| formula | space group | theory | conduction-band effective mass [m_0] |
|---|---|---|---|
| C12H17BrO4Te | P21 | ML-r2SCAN+rVV10 | 5.9 |
| SrZnS2 | I-42d | ML-r2SCAN, without spin-orbit coupling, over all directions | 0.30 |
| NaCaMg2F7 | P2_1 | ML-r2SCAN meta-GGA | 0.57 |
| Mg2AsPO7 | Pmmn | ML-r2SCAN meta-GGA | 0.52 |